# Predictions of a model fitted to DFT for real and hypothetical materials

ML-DFT-r2SCAN run on Nb-Pt-Ga compound Nb2PtGa [P4/mmm] finished: cohesive energy with SOC = 5.66 eV per atom